Machine-learning estimates, not calculations

beta-Ga2O3 (space group C2/m), Ag on Ga's site next to Al on Ga's site / ML-HSE / association energy (positive if bound) for Ag_Ga• + Al_Ga× -> (Ag_Ga-Al_Ga)• 0.07 eV
monoclinic HfO2 (space group P21/c), Br on O's site next to Sc on Hf's site / ML-predicted HSE / association energy (positive if bound) for Fermi level at the host's own trapped hole's level 0.82 eV
zinc-blende GaAs (space group F-43m, cubic), Mg-on-Ga substitution neighboring a Fe-on-Ga substitution / ML-estimated HSE / association energy (positive if bound) for Fe_Ga× + Mg_Ga′ + h⁺ -> (Fe_Ga-Mg_Ga)× 0.2 eV
InGaZnO4 (space group P2/m), Be on Zn's site next to interstitial Mn, an ordered alloy / surrogate HSE / association energy (positive if bound) for Be_Zn× + Mn_i• -> (Be_Zn-Mn_i)• 0.61 eV
alpha-Al2O3 (space group R-3c, rhombohedral), Mn in an interstitial position neighboring Cl in an interstitial position / estimated HSE / association energy (positive if bound) for Fermi energy at the conduction band edge 0.46 eV
α-quartz SiO2 (space group P3221), Ba on Si's site next to interstitial H / ML-predicted HSE / association energy (positive if bound) for neutral pair from neutral constituents 6.14 eV
diamond cubic Si (space group Fd-3m), Pt on Si's site next to interstitial N / ML-HSE / association energy (positive if bound) for Pt_Si′ + N_i× -> (Pt_Si-N_i)′ 1.62 eV
molybdenite (MoS2) (space group P63/mmc, hexagonal), Mo self-interstitial neighboring a Sr-on-Mo substitution / estimated HSE / association energy (positive if bound) for Sr_Mo′′ + Mo_i•• -> (Sr_Mo-Mo_i)× 2.05 eV
alpha-GaN, Ga self-interstitial neighboring a F-on-N substitution / surrogate HSE / association energy (positive if bound) for neutral pair from neutral constituents 1.93 eV
beta-Si3N4, N self-interstitial neighboring an O-on-N substitution / ML-predicted HSE / association energy (positive if bound) for O_N′ + N_i′ -> (O_N-N_i)′′ 3.99 eV
wurtzite AlN (space group P63mc, hexagonal), Sn-on-Al substitution neighboring a Ca-on-Al substitution / ML-estimated HSE / association energy (positive if bound) for Ca_Al′ + Sn_Al• -> (Ca_Al-Sn_Al)× 0.53 eV
CaF2 (space group Fm-3m), C on F's site next to Sr on Ca's site / ML-estimated HSE / association energy (positive if bound) for neutral pair from neutral constituents 0.38 eV
monoclinic ZrO2, Zn-on-Zr substitution neighboring a Ba-on-Zr substitution / estimated HSE / association energy (positive if bound) for neutral pair from neutral constituents 1.77 eV
HfZrO4 (space group Pc, monoclinic), Be in an interstitial position neighboring a Ta-on-Hf substitution, compositionally ordered alloy / ML-estimated HSE / association energy (positive if bound) for neutral pair from neutral constituents 0.52 eV
alpha-Ge, substitutional Zn dopant neighboring a substitutional S dopant / estimated HSE / association energy (positive if bound) for S_Ge•• + Zn_Ge′′ -> (S_Ge-Zn_Ge)× 1.73 eV
C (space group Fd-3m, cubic), substitutional Y dopant neighboring a substitutional Mg dopant / ML-HSE / association energy (positive if bound) for Mg_C× + Y_C× -> (Mg_C-Y_C)× 6.87 eV